Machine-learning estimates, not calculations

| Compound | Method | Remark | Work per unit area to separate the interface into two free surfaces [J/m^2] |
|---|---|---|---|
| YSe (100) [Fm-3m]/K2UO4 (001) [I4/mmm] | ML-r2SCAN+rVV10 | this method failed a lab check: work of separation | 0.24 |
| TlBr (110) [Pm-3m]/AlGaAs2 (100) [P-4m2] [zincblende (110)] | ML-r2SCAN+rVV10 | - | 0.8 |
| VH2 (110) [Fm-3m]/Ge (110) [Fd-3m] | ML-r2SCAN+rVV10 | this method failed a lab check: work of separation | 2.19 |
| BiFeO3 (11-20) [R3c]/XeF4 (10-2) [P2_1/c] | ML-r2SCAN+rVV10 | - | 1.14 |
| LaS (100) [Fm-3m]/CuGaO2 (01-12) [R-3m] | ML-r2SCAN+rVV10 | this method failed a lab check: work of separation | 1.1 |
| Pd (100) [Fm-3m]/WC (10-10) [P-6m2] | ML-r2SCAN+rVV10 | - | 4.24 |
| Fm-3m K2Pt(111) on Pnma LaGaO3(110) | ML-r2SCAN+rVV10 | - | 1.06 |
| P63/mmc Pt2B(0001) on F-43m CdSe(111)A | ML-r2SCAN+rVV10 | this method failed a lab check: work of separation | 1.34 |
| Fm-3m ScSb(100) on R-3m Ba3Nb2O8(01-12) | ML-r2SCAN+rVV10 | this method failed a lab check: work of separation | 0.89 |
| YMg (100) [Pm-3m]/CaMoO4 (001) [I4_1/a] | ML-r2SCAN+rVV10 | this method failed a lab check: work of separation | 3.54 |
| Ga2Se3 (010) [Cc]/Ge (100) [Fd-3m] | ML-r2SCAN+rVV10 | - | 0.9 |
| Fm-3m TiC(100) on P-31m CdAs2O6(10-10) | ML-r2SCAN+rVV10 | this method failed a lab check: work of separation | 2.06 |